Crystal  Space group  Case  Method  Thermal-conductivity-weighted median phonon lifetime [ps]
K2Zn3Te2Se2O12  P-3  temperature: 300 K  ML-r²SCAN  4.2